| Compound | Symmetry | Theory | Result |
|---|---|---|---|
| triclinic Sr5Y6MoO17 | P1 | ML-HSE06 | ε_inf 3.71 |
| monoclinic Ni2GeAs4H8O10 | C2/c | ML-HSE06 | ε_inf 2.99 |
| Ta2PtO6 | C2/m | ML-HSE06 | ε_inf 5.00 |
| Sr3PbO4 | Pmn21 | ML-r²SCAN | ε_inf 4.22 |
| monoclinic Sr2Ti3O8 | Cm | ML-r²SCAN | ε_inf 4.69 |
| Cs2ZnO2 | I4/mmm | ML-HSE06 | ε_inf 2.92 |
| monoclinic Y3Ga3TeC6 | C2/c | ML-r²SCAN | ε_inf 10.3 |
| monoclinic Zr3SnO7 | P21/m | ML-r²SCAN | ε_inf 5.09 |
| monoclinic Ba3YB9O18 | P21 | ML-r²SCAN | ε_inf 2.86 |
| triclinic HfGe8Si3Se24 | P1 | ML-r²SCAN | ε_elec from r2SCAN 6.76 |
| triclinic ordered Hf0.75Ti2.25PbO8 | P-1 | ML-HSE06 | ε_inf 5.42 |
| monoclinic Pt31GeS32 | Cm | ML-r²SCAN | ε_elec from r2SCAN 14.0 |
| cubic CdMn3Se4 | P-43m | ML-r²SCAN | ε_elec from r2SCAN 5.81 |
| Ba4Hf3Sn4IrO20 | P-1 | ML-HSE06 | ε_inf 3.83 |
| monoclinic Cs2V4O11 | Cc | ML-HSE06 | ε_inf 3.74 |
| monoclinic KBi8B3Sb4Se11 | P2 | ML-r²SCAN | ε_elec from r2SCAN 11.8 |